Machine-learning estimates, not calculations

{"formula": "ZnSnF6(01-12) covered by TiSe2(0001)", "xc": "surrogate r²SCAN+rVV10", "remark": "this method failed a lab check: work of separation", "work of separation (WoS) [J m-2]": 0.17}
{"formula": "Pd(001) on LaInO3(001)", "xc": "surrogate r²SCAN+rVV10", "remark": "this method failed a lab check: a work of adhesion's change between two substrates", "interfacial cleavage energy [J m-2]": 1.68}
{"formula": "R-3 Mo3Te4(10-11) on Fm-3m HfC(100)", "xc": "surrogate r²SCAN+rVV10", "work of separation (WoS) [J m-2]": 0.74}
{"formula": "Si(100) covered by ZrTe(11-20)", "xc": "surrogate r²SCAN+rVV10", "remark": "this method failed a lab check: work of separation", "work of separation (WoS) [J m-2]": 2.12}
{"formula": "ThP(100) covered by Pd(110)", "xc": "surrogate r²SCAN+rVV10", "work of separation (WoS) [J m-2]": 3.41}
{"formula": "Nb3Sn(110) covered by Ir2Si(100)", "xc": "surrogate r²SCAN+rVV10", "work of separation (WoS) [J m-2]": 5.59}
{"formula": "Dy(0001) covered by Mg(0001)", "xc": "surrogate r²SCAN+rVV10", "work of separation (WoS) [J m-2]": 1.76}
{"formula": "Fm-3m Al(111) on Pm-3m Ti3AlN(100)", "xc": "surrogate r²SCAN+rVV10", "work of separation (WoS) [J m-2]": 2.5}
{"formula": "Nb3S4(10-10) covered by Zr(10-10)", "xc": "surrogate r²SCAN+rVV10", "work of separation (WoS) [J m-2]": 2.58}
{"formula": "P42/mnm MgSb2O6(100) on F-43m BP(100)", "xc": "surrogate r²SCAN+rVV10", "work of separation (WoS) [J m-2]": 3.7}
{"formula": "R-3m TlErS2(0001) on I-42d AgAlSe2(101)", "xc": "surrogate r²SCAN+rVV10", "work of separation (WoS) [J m-2]": 0.25}
{"formula": "CsAgO(110) covered by Hf(0001)", "xc": "surrogate r²SCAN+rVV10", "remark": "this method failed a lab check: work of separation", "work of separation (WoS) [J m-2]": 2.48}
{"formula": "Pd(001) on ZnF2(100)", "xc": "surrogate r²SCAN+rVV10", "remark": "this method has passed no lab check, and failed one on pairs that react", "interfacial cleavage energy [J m-2]": 0.61}
{"formula": "RbI(100) covered by IrO2(110)", "xc": "surrogate r²SCAN+rVV10", "remark": "this method failed a lab check: work of separation", "work of separation (WoS) [J m-2]": 0.8}
{"formula": "Pm-3n Nb3Au(110) on P6/mmm TaB2(10-11)", "xc": "surrogate r²SCAN+rVV10", "work of separation (WoS) [J m-2]": 4.21}
{"formula": "Ti5Si3(10-10) covered by YCo5(10-10)", "xc": "surrogate r²SCAN+rVV10", "work of separation (WoS) [J m-2]": 4.89}
{"formula": "Hf(0001) on LaInO3(100)", "xc": "surrogate r²SCAN+rVV10", "remark": "this method failed a lab check: a work of adhesion's change between two substrates", "interfacial cleavage energy [J m-2]": 3.87}
{"formula": "Fd-3m CoCr2O4(100) on P42/nmc HfO2(001)", "xc": "surrogate r²SCAN+rVV10", "work of separation (WoS) [J m-2]": 2.38}
{"formula": "CaI2(0001) covered by Cu(100)", "xc": "surrogate r²SCAN+rVV10", "remark": "this method failed a lab check: work of separation", "work of separation (WoS) [J m-2]": 0.33}
{"formula": "AgCoO2(10-10) covered by Co2MnGa(110)", "xc": "surrogate r²SCAN+rVV10", "remark": "this method failed a lab check: work of separation", "work of separation (WoS) [J m-2]": 2.23}
{"formula": "In(101) covered by HoHg(111)", "xc": "surrogate r²SCAN+rVV10", "work of separation (WoS) [J m-2]": 2.04}
{"formula": "ScPt(111) covered by ErMg(111)", "xc": "surrogate r²SCAN+rVV10", "work of separation (WoS) [J m-2]": 3.16}
{"formula": "TbHg(110) covered by NdTe(100)", "xc": "surrogate r²SCAN+rVV10", "work of separation (WoS) [J m-2]": 1.42}
{"formula": "trigonal La2O3(01-11) covered by Sn(101)", "xc": "surrogate r²SCAN+rVV10", "remark": "this method failed a lab check: work of separation", "work of separation (WoS) [J m-2]": 0.7}
{"formula": "MgAl2O4(111) covered by Ag(111)", "xc": "surrogate r²SCAN+rVV10", "remark": "this method failed a lab check: work of separation", "work of separation (WoS) [J m-2]": 1.68}
{"formula": "I4/mmm ZrAl3(001) on Immm Ti3B4(001)", "xc": "surrogate r²SCAN+rVV10", "work of separation (WoS) [J m-2]": 2.74}
{"formula": "AlB2(0001) covered by TiGe2(111)", "xc": "surrogate r²SCAN+rVV10", "work of separation (WoS) [J m-2]": 1.9}
{"formula": "AuSn(0001) covered by Ni2In3(10-10)", "xc": "surrogate r²SCAN+rVV10", "work of separation (WoS) [J m-2]": 2.35}
{"formula": "RbLaSe2(0001) covered by body-centered cubic W(100)", "xc": "surrogate r²SCAN+rVV10", "remark": "this method failed a lab check: work of separation", "work of separation (WoS) [J m-2]": 0.28}
{"formula": "Ni5Ge3(110) covered by NbSe3(10-1)", "xc": "surrogate r²SCAN+rVV10", "work of separation (WoS) [J m-2]": 1.03}
{"formula": "Co(0001) on C-terminated WC(0001)", "xc": "surrogate r²SCAN+rVV10", "remark": "this method has passed no lab check, and failed one on pairs that react", "interfacial cleavage energy [J m-2]": 6.31}
{"formula": "CoSn2(100) covered by Nb3Au(111)", "xc": "surrogate r²SCAN+rVV10", "work of separation (WoS) [J m-2]": 3.1}